formula & symmetry & theory & mean linear thermal expansion at 300 K by r2SCAN [10⁻⁶/K] \\
\hline
SnPd4Sb & No. 62 & ML-r²SCAN, quasi-harmonic to first order & 14.5 \\
ZrGe3O8 & No. 13 & ML-r²SCAN, quasi-harmonic to first order & 5.0 \\